Surrogate-model predictions

According to surrogate r2SCAN+rVV10, I4/mmm VNi3(101) on P213 PdGa(110) has a work of separation of 3.81 J/m².
At the surrogate r2SCAN+rVV10 level, P63/mcm Ti5Si3(0001) on Pnma CaH2(100) (remark: this method failed a lab check: work of separation) shows a work of separation of 1.88 J/m².
According to surrogate r2SCAN+rVV10, a trigonal SrMg₂Sb₂(0001)/hexagonal CdS(0001)A junction has a work of separation of 0.8 J/m².
At the surrogate r2SCAN+rVV10 level, a hexagonal WS₂(0001)/tetragonal BiOI(001) junction shows a work of separation of 0.26 J/m².
At the surrogate r2SCAN+rVV10 level, a cubic Mo(110)/tetragonal SnO₂(110) junction (remark: this method failed a lab check: work of separation) shows a work of separation of 2.57 J/m².
At the surrogate r2SCAN+rVV10 level, Pm-3m ThTe(110) on F-43m ZnTe(110) (remark: this method failed a lab check: work of separation) shows a work of separation of 0.87 J/m².
At the surrogate r2SCAN+rVV10 level, a hexagonal ZrB₂(0001)/cubic YbIn(111) junction shows a work of separation of 3.6 J/m².
At the surrogate r2SCAN+rVV10 level, Fm-3m PbSe(100) on Pnnm RuAs2(101) shows a work of separation of 1.17 J/m².
At the surrogate r2SCAN+rVV10 level, a tetragonal Sn(110)/cubic LuRh₂(110) junction shows a work of separation of 3.02 J/m².
At the surrogate r2SCAN+rVV10 level, P-6m2 LiPd(10-11) on C2/m TaAs2(20-1) shows a work of separation of 2.28 J/m².
At the surrogate r2SCAN+rVV10 level, P63/mcm Zr5Si3(10-10) on P63/mmc AlTi4N3(0001) shows a work of separation of 4.48 J/m².
At the surrogate r2SCAN+rVV10 level, Pm-3m TaIr3(111) on Fd-3m Si(110) (remark: this method failed a lab check: work of separation) shows a work of separation of 4.09 J/m².